Estimated by a model fitted to DFT

Q: What does ML-estimated r²SCAN+rVV10 give for NiAl(110) (Pm-3m) on top of Cu2GeTe3(010) (Imm2)?
A: The ideal work of separation (W_sep) is 1.16 J/m².

Q: What does ML-estimated r²SCAN+rVV10 give for ThNi2(0001) (P6/mmm) on top of RuGe(100) (P213) (remark: this method failed a lab check: work of separation)?
A: The ideal work of separation (W_sep) is 3.64 J/m².

Task: estimate the ML-estimated r²SCAN+rVV10 result for NiS(11-20) (R3m) on top of YB12(110) (Fm-3m).
Answer: ideal work of separation (W_sep) 2.43 J/m²

Q: What does ML-estimated r²SCAN+rVV10 give for TaAs(103) (I41md) on top of LiPd(10-11) (P-6m2)?
A: The ideal work of separation (W_sep) is 2.02 J/m².

Task: estimate the ML-estimated r²SCAN+rVV10 result for P42/mnm TiO2(100) on R-3 ZnPtF6(12-32).
Answer: ideal work of separation (W_sep) 0.64 J/m²

Task: estimate the ML-estimated r²SCAN+rVV10 result for a Na(110)/orthorhombic perovskite-structured LaScO3(010) stack (remark: this method failed a lab check: a work of adhesion's change between two substrates).
Answer: separation work 1.08 J/m²

Task: estimate the ML-estimated r²SCAN+rVV10 result for PrMg(110) (Pm-3m) on top of ScPt(110) (Pm-3m).
Answer: ideal work of separation (W_sep) 2.12 J/m²

Q: What does ML-estimated r²SCAN+rVV10 give for P63/mmc Ti(0001) on P-3m1 Mg3Sb2(01-11) (remark: this method failed a lab check: work of separation)?
A: The ideal work of separation (W_sep) is 1.94 J/m².

Q: What does ML-estimated r²SCAN+rVV10 give for Ni3Si(110) (Pm-3m) on top of AgScO2(11-20) (R-3m) (remark: this method failed a lab check: work of separation)?
A: The ideal work of separation (W_sep) is 1.91 J/m².

Q: What does ML-estimated r²SCAN+rVV10 give for NbPd3(101) (I4/mmm) on top of BiCuS2(001) (Pnma) (remark: this method failed a lab check: work of separation)?
A: The ideal work of separation (W_sep) is 3.05 J/m².

Q: What does ML-estimated r²SCAN+rVV10 give for TiSi(110) (Pnma) on top of Ta2C(10-10) (P-3m1)?
A: The ideal work of separation (W_sep) is 4.6 J/m².

Task: estimate the ML-estimated r²SCAN+rVV10 result for TiC(100) (Fm-3m) on top of V2C(010) (Pbcn).
Answer: ideal work of separation (W_sep) 3.61 J/m²

Task: estimate the ML-estimated r²SCAN+rVV10 result for SrN6(001) (Fddd) on top of Ba2In2O5(100) (Ima2).
Answer: ideal work of separation (W_sep) 1.08 J/m²

Q: What does ML-estimated r²SCAN+rVV10 give for Nb2C(100) (Pnma) on top of MoB2(10-14) (R-3m)?
A: The ideal work of separation (W_sep) is 3.36 J/m².

Q: What does ML-estimated r²SCAN+rVV10 give for P21/c Sr2B2O5(001) on Pnma GdGaO3(001)?
A: The ideal work of separation (W_sep) is 1.86 J/m².

Q: What does ML-estimated r²SCAN+rVV10 give for Ni2B(101) (I4/mcm) on top of Pb(100) (Fm-3m)?
A: The ideal work of separation (W_sep) is 2.3 J/m².